IrO2(110)/single-layer WSi2N4 contact / ML-r2SCAN+rVV10 / unrelaxed work of adhesion 0.5 J m-2
KNbO3/KTa0.25Nb0.75O3 heterostructure, pseudomorphic on SrHf0.75Ti0.25O3(001) / an ML model of a dielectric-dependent hybrid+SOC (remark: this method failed a lab check) / valence-band offset (KNbO3 minus KTa0.25Nb0.75O3) 0.1 eV
monoclinic O5Y2Zr (11-1) (#15) / ML-DFT-r2SCAN / surface energy σ 1.2 J m-2
LuTa on amorphous ZrO2 / ML-DFT-r2SCAN (remark: a learned potential made the glass; this method failed a lab check) / effective work function (EWF) 3.6 eV
orthorhombic Mg2NaO (#67) / ML-DFT-r2SCAN / elastic shear modulus 17 GPa
RbNdO2(10-14) on top of Sc2O2S(0001) / ML-r2SCAN+rVV10 with HSE06 band edges (remark: 4f levels left out) / valence-band offset (RbNdO2 minus Sc2O2S) -0.9 eV
amorphous Tm0.8Y0.2O1.5/4H-SiC heterojunction / ML-r2SCAN with hybrid band edges (remark: a learned potential made the glass; this method failed a lab check; 4f levels left out) / conduction band offset (CBO, barrier for electrons) -0.1 eV
tetragonal CScTh (#131) / ML-DFT-r2SCAN / bulk modulus 95 GPa
GaAs/In0.25Al0.6875Ga0.0625As on InP(110) / ML-HSE06+SOC (remark: this method failed a lab check) / valence-band offset (GaAs minus In0.25Al0.6875Ga0.0625As) 0.4 eV
AgReF6 (P-1) / ML-DFT-r2SCAN / bulk modulus 17 GPa
monoclinic Ca3MoO6 (#14) / ML-DFT-r2SCAN (remark: without LO-TO splitting) / highest Γ-point phonon frequency 782 1/cm
C2/c Ba2ZnO3(001) on I-42m Ag2ZnSnS4(110) / ML-r2SCAN+rVV10 with HSE06 band edges / valence-band offset (Ba2ZnO3 minus Ag2ZnSnS4) -0.9 eV
Pd(111)/Ag2ZnSnS4(103) contact / ML-r2SCAN+rVV10 with HSE06 band edges (remark: this method failed a lab check) / Φ_Bn 0.5 eV
glassy Si0.61Mg0.24B0.15OxNy (N/(N+O) = 0.74) / ML-DFT-r2SCAN (remark: a learned potential made the glass) / total dielectric constant (electronic + ionic) 9
monoclinic Ga11N24SbSc12 (#6) / ML-DFT-HSE06 / formation energy -1.1 eV/atom
hexagonal Ga3Mo12S12Tl (#176) / ML-r2SCAN+rVV10 / formation energy -0.6 eV/atom